Properties predicted by machine learning for materials that may not exist (not calculations):

Q: What does ML-r2SCAN with hybrid band edges give for a-Lu0.7Zr0.3O1.65 on a 1L MoSe2 substrate (remark: a learned potential made the glass; this method failed a lab check)?
A: The conduction band offset (Lu0.7Zr0.3O1.65 minus MoSe2) is 2.62 eV.

Task: estimate the ML-r2SCAN with hybrid band edges result for a-Si0.9B0.1O0.43N1.01 on a GaN substrate (remark: a learned potential made the glass; this method failed a lab check).
Answer: conduction band offset (Si0.9B0.1O0.43N1.01 minus GaN) 2.76 eV

Q: What does ML-r2SCAN with hybrid band edges give for a-Ca0.5Ta0.5O1.5N0.17 on a 4H-SiC substrate (remark: a learned potential made the glass; this method failed a lab check)?
A: The conduction band offset (Ca0.5Ta0.5O1.5N0.17 minus 4H-SiC) is 0.10 eV.

Q: What does ML-r2SCAN with hybrid band edges give for a-Hf0.7Tb0.3O1.85 on a 4H-SiC substrate (remark: a learned potential made the glass; this method failed a lab check; 4f levels left out)?
A: The conduction band offset (Hf0.7Tb0.3O1.85 minus 4H-SiC) is 0.64 eV.

Task: estimate the ML-r2SCAN with hybrid band edges result for a-Hf0.7Nd0.3Se1.59N0.18 on a SiGe substrate (remark: a learned potential made the glass; this method failed a lab check; 4f levels left out).
Answer: conduction band offset (Hf0.7Nd0.3Se1.59N0.18 minus SiGe) 1.20 eV

Q: What does ML-r2SCAN with hybrid band edges give for a-Ta0.7Zr0.3O2.35 on a GaN substrate (remark: a learned potential made the glass; this method failed a lab check)?
A: The conduction band offset (Ta0.7Zr0.3O2.35 minus GaN) is 1.31 eV.

Task: estimate the ML-r2SCAN with hybrid band edges result for a-Ge0.9Al0.1O1.95 on a 1L WSe2 substrate (remark: a learned potential made the glass; this method failed a lab check).
Answer: conduction band offset (Ge0.9Al0.1O1.95 minus WSe2) -0.05 eV

Q: What does ML-r2SCAN with hybrid band edges give for a-Al0.8Zr0.2O1.6 on a Si substrate (remark: a learned potential made the glass; this method failed a lab check)?
A: The conduction band offset (Al0.8Zr0.2O1.6 minus Si) is 1.60 eV.

Q: What does ML-r2SCAN with hybrid band edges give for amorphous Sc2S3 on 4H-SiC (remark: a learned potential made the glass; this method failed a lab check)?
A: The conduction band offset (Sc2S3 minus 4H-SiC) is 0.14 eV.

Task: estimate the ML-r2SCAN with hybrid band edges result for a-Tb2O3 on a 1L MoS2 substrate (remark: a learned potential made the glass; this method failed a lab check; 4f levels left out).
Answer: conduction band offset (Tb2O3 minus MoS2) 3.25 eV

Q: What does ML-r2SCAN with hybrid band edges give for a-Si0.8Ba0.2O1.8 on a 4H-SiC substrate (remark: a learned potential made the glass; this method failed a lab check)?
A: The conduction band offset (Si0.8Ba0.2O1.8 minus 4H-SiC) is 2.33 eV.

Task: estimate the ML-r2SCAN with hybrid band edges result for a-AlLaO3 on an InAs substrate (remark: a learned potential made the glass; this method failed a lab check).
Answer: conduction band offset (AlLaO3 minus InAs) 3.58 eV

Task: estimate the ML-r2SCAN with hybrid band edges result for amorphous Y0.8Al0.2O1.5 on GaN (remark: a learned potential made the glass; this method failed a lab check).
Answer: conduction band offset (Y0.8Al0.2O1.5 minus GaN) 1.60 eV

Task: estimate the ML-r2SCAN with hybrid band edges result for a-Al2Sn2O7 on a SiGe substrate (remark: a learned potential made the glass; this method failed a lab check).
Answer: conduction band offset (Al2Sn2O7 minus SiGe) -0.28 eV

Q: What does ML-r2SCAN with hybrid band edges give for a-Lu0.9La0.1O1.5 on a 1L MoS2 substrate (remark: a learned potential made the glass; this method failed a lab check)?
A: The conduction band offset (Lu0.9La0.1O1.5 minus MoS2) is 3.32 eV.

Q: What does ML-r2SCAN with hybrid band edges give for amorphous Al2O3 on monolayer MoTe2 (remark: a learned potential made the glass; this method failed a lab check)?
A: The conduction band offset (Al2O3 minus MoTe2) is 1.49 eV.